Surrogate-model predictions

{"compound": "V6C5 (0001) on top of CuTe (001)", "method": "ML-predicted r2SCAN+rVV10", "ideal work of separation (W_sep) [J/m^2]": 0.8}
{"compound": "TaRu (101) on top of InSb (100)", "method": "ML-predicted r2SCAN+rVV10", "remark": "this method failed a lab check: work of separation", "ideal work of separation (W_sep) [J/m^2]": 2.26}
{"compound": "Zr3Al3C5 (0001) on top of SrSe (100)", "method": "ML-predicted r2SCAN+rVV10", "remark": "this method failed a lab check: work of separation", "ideal work of separation (W_sep) [J/m^2]": 0.66}
{"compound": "ZrRh3 (100) on top of ZnSe (100)", "method": "ML-predicted r2SCAN+rVV10", "remark": "this method failed a lab check: work of separation", "ideal work of separation (W_sep) [J/m^2]": 2.5}